{"compound": "film of LaGe on GaSb(110)", "method": "ML-r²SCAN", "specific interface energy γ_i [J/m²]": -0.28}
{"compound": "film of NbRh on ZnSe(110)", "method": "ML-r²SCAN", "specific interface energy γ_i [J/m²]": 0.85}
{"compound": "Pd2B on diamond(001)", "method": "ML-r²SCAN", "specific interface energy γ_i [J/m²]": 4.12}
{"compound": "film of TiSb₂ on GaN(0001̄)", "method": "ML-r²SCAN", "specific interface energy γ_i [J/m²]": 0.71}
{"compound": "film of NbGa₃ on In₂AsP(110)", "method": "ML-r²SCAN", "specific interface energy γ_i [J/m²]": 1.10}
{"compound": "film of Y₂C on Si(110)", "method": "ML-r²SCAN", "specific interface energy γ_i [J/m²]": -0.30}
{"compound": "film of ScAu on 4H-SiC(0001̄)", "method": "ML-r²SCAN", "specific interface energy γ_i [J/m²]": 1.46}
{"compound": "film of MoIr₃ on AlAs(110)", "method": "ML-r²SCAN", "specific interface energy γ_i [J/m²]": 1.22}
{"compound": "film of BaGe on AlN(101̄0)", "method": "ML-r²SCAN", "specific interface energy γ_i [J/m²]": 1.80}
{"compound": "film of Ta₅As₄ on InGaAs₂(001)", "method": "ML-r²SCAN", "specific interface energy γ_i [J/m²]": 1.01}
{"compound": "film of ZrN on ZnSe(110)", "method": "ML-r²SCAN", "specific interface energy γ_i [J/m²]": 1.09}
{"compound": "ScCu on ZnTe(001)", "method": "ML-r²SCAN", "specific interface energy γ_i [J/m²]": -0.44}
{"compound": "film of NiSi₂ on 4H-SiC(0001)", "method": "ML-r²SCAN", "specific interface energy γ_i [J/m²]": 1.57}
{"compound": "film of YZn on 4H-SiC(0001̄)", "method": "ML-r²SCAN", "specific interface energy γ_i [J/m²]": 1.39}
{"compound": "film of RhSi on diamond(111)", "method": "ML-r²SCAN", "specific interface energy γ_i [J/m²]": 3.49}
{"compound": "film of CoGa₃ on AlN(0001̄)", "method": "ML-r²SCAN", "specific interface energy γ_i [J/m²]": 1.78}
{"compound": "film of ZrGa₂ on CdS(101̄0)", "method": "ML-r²SCAN", "specific interface energy γ_i [J/m²]": 0.14}
{"compound": "film of TiSb on CdS(101̄0)", "method": "ML-r²SCAN", "specific interface energy γ_i [J/m²]": -0.02}
{"compound": "film of Zr on InAlAs₂(110)", "method": "ML-r²SCAN", "specific interface energy γ_i [J/m²]": -1.23}
{"compound": "film of MoIr₃ on AlGaN₂(101̄0)", "method": "ML-r²SCAN", "specific interface energy γ_i [J/m²]": 2.58}
{"compound": "film of CuS on β-Ga₂O₃(2̄01)", "method": "ML-r²SCAN", "specific interface energy γ_i [J/m²]": 1.48}
{"compound": "BaSi6 on InGaP2(001)", "method": "ML-r²SCAN", "specific interface energy γ_i [J/m²]": -0.71}
{"compound": "film of PdCu₃ on ZnSe(001)", "method": "ML-r²SCAN", "specific interface energy γ_i [J/m²]": 1.01}
{"compound": "film of ScPd₃ on GaN(0001)", "method": "ML-r²SCAN", "specific interface energy γ_i [J/m²]": 1.13}